{"formula": "Zn₃GeO₅(102) surface", "sg": "P4/ncc", "case": "from the bulk band edges", "xc": "ML-r2SCAN", "ionization potential (IP) [eV]": 6.92}
{"formula": "La4Ni3AlSi4Sc12", "sg": "C222", "case": "(120) surface", "xc": "ML-r2SCAN", "work function Φ [eV]": 3.11}
{"formula": "CuHg₂AlSe₄", "sg": "I4̄", "case": "interstitial Cd (Cdᵢ)", "xc": "an ML model of the study of a defect (r2SCAN, against HSE06's band edges)", "remark": "further charges may be stable", "defect formation energy at mid-gap under the most favorable growth conditions [eV]": 1.36}
{"formula": "amorphous In₆Ge₁₄Te₂₃Se₅₇", "xc": "ML-r2SCAN+rVV10", "remark": "a learned potential made the glass", "formation energy per atom (E_form) [eV atom⁻¹]": -0.12}
{"formula": "Cs3RbAg2P2", "sg": "Pm", "case": "neutral Cs vacancy, Cs-rich", "xc": "ML-r2SCAN", "defect formation energy [eV]": 1.65}
{"formula": "Ir(111) grown on Ru₂Si(010)", "xc": "ML-r2SCAN+rVV10", "remark": "this method failed a lab check", "work of separation [J/m2]": 5.20}
{"formula": "IrSi(010) grown on Zn₂SiO₄(112̄0)", "xc": "ML-r2SCAN+rVV10", "remark": "this method failed a lab check", "work of separation [J/m2]": 1.81}
{"formula": "Os₂FeSb(110) surface", "sg": "Fm3̄m", "xc": "ML-r2SCAN", "work function Φ [eV]": 4.73}
{"formula": "MgMn2CrO6", "sg": "P1", "xc": "ML-r2SCAN+U", "predicted E_gap [eV]": 0.46}
{"formula": "LaYO₃/SrHfO₃ heterojunction (substrate: PbHfO₃(001))", "xc": "an ML model of a dielectric-dependent hybrid + spin-orbit coupling", "remark": "this method failed a lab check", "conduction band step from the first layer to the second layer [eV]": -0.97}
{"formula": "F-43m NiMnSb(111) on P63mc BeO(11-20)", "xc": "ML-r2SCAN+rVV10 with HSE06 band edges", "remark": "this method failed a lab check", "E_c − E_F at the interface [eV]": 4.62}
{"formula": "amorphous Mg36Y35Si29 oxide", "xc": "an ML model of a learned potential", "density [g cm⁻³]": 3.80}
{"formula": "Zr₂Al₄GaB₃O₁₆", "sg": "C2", "xc": "ML-r2SCAN", "remark": "without LO-TO splitting", "ω_max(Γ) [cm⁻¹]": 1149}
{"formula": "TaPd₈(110) surface", "sg": "I4/mmm", "xc": "ML-r2SCAN", "work function Φ [eV]": 4.82}
{"formula": "2L-VRuSe₄", "xc": "ML-r2SCAN+rVV10", "remark": "this method failed a lab check", "work of separation [J/m2]": 0.376}
{"formula": "amorphous Si₀.₆₉B₀.₂₅Pb₀.₀₆O₁.₃₄₃N₀.₃₁₅", "xc": "ML-r2SCAN with HSE06's shift", "remark": "a learned potential made the glass; this method failed a lab check", "predicted optical gap E_opt from Tauc extrapolation [eV]": 5.12}
{"formula": "AlP/GaAs₀.₁₈₇₅P₀.₈₁₂₅ heterojunction (substrate: GaAs₀.₆₈₇₅P₀.₃₁₂₅(001))", "xc": "ML-HSE06 + spin-orbit coupling", "remark": "this method failed a lab check", "conduction band step from the first layer to the second layer [eV]": 0.50}
{"formula": "Ti3TaAl8", "sg": "Imm2", "xc": "ML-r2SCAN", "predicted E_gap [eV]": 0.00}
{"formula": "amorphous (Sc₂O₃)₀.₆₂(Y₂O₃)₀.₃₈", "xc": "ML-r2SCAN", "remark": "a learned potential made the glass", "ε(0)": 19.7}
{"formula": "PaICl₆(11̄1) surface", "sg": "P1̄", "xc": "ML-r2SCAN+rVV10", "ionization potential (IP) [eV]": 7.22}
{"formula": "amorphous 40.6Al₂O₃·49.6SiO₂·9.8Bi₂O₃", "xc": "ML-r2SCAN+rVV10", "remark": "a learned potential made the glass", "formation energy per atom (E_form) [eV atom⁻¹]": -2.89}
{"formula": "CdAl₂GeN₄", "sg": "Pmn2₁", "xc": "ML-r2SCAN+rVV10", "predicted E_gap [eV]": 2.68}
{"formula": "Y₂Rh₃AuCd₂", "sg": "Pm3̄", "xc": "ML-r2SCAN+rVV10", "formation enthalpy [eV atom⁻¹]": -0.62}
{"formula": "VH₂(111)/GeF₂(101) contact", "xc": "ML-r2SCAN+rVV10 with HSE06 band edges", "remark": "this method failed a lab check", "E_c − E_F at the interface [eV]": 2.36}
{"formula": "Ga", "sg": "Im-3m", "case": "dilute Ni solute", "xc": "ML-r2SCAN", "solution energy referenced to the solute's elemental chemical potential [eV]": -0.42}
{"formula": "amorphous 37.7GeO₂·35.4HfO₂·14.3Al₂O₃·12.6ZrO₂", "xc": "ML-r2SCAN+rVV10", "remark": "a learned potential made the glass", "modulus of elasticity [GPa]": 117}
{"formula": "YSb in contact with Ga₂AsP(001)", "xc": "ML-r2SCAN", "specific interfacial energy [J/m2]": 0.36}
{"formula": "H in an hcp Co matrix (T = 700 K)", "xc": "ML-r2SCAN", "grain-boundary segregation free energy ΔG_seg [eV]": -0.17}
{"formula": "NbPdS₃(001) surface", "sg": "C2/c", "xc": "ML-LDA", "work function Φ [eV]": 5.72}
{"formula": "W(110) on Ga2O3(01−12) (corundum structure)", "xc": "ML-r2SCAN+rVV10 with HSE06 band edges", "E_c − E_F at the interface [eV]": 0.86}
{"formula": "CrGe₂", "sg": "P6₂22", "case": "Ge hopping between interstitial positions, path: the easiest", "xc": "ML-r2SCAN on a learned potential's paths", "E_mig [eV]": 0.28}
{"formula": "KCaBr3", "sg": "Cmcm", "xc": "ML-r2SCAN", "r2SCAN high-frequency relative permittivity": 2.87}